Surrogate-model predictions

{"compound": "3C-SiC", "system": "Cl on Si moving with a neighbouring V_Si [0]", "method": "ML-estimated HSE06", "hopping barrier for long-range diffusion [eV]": 4.89}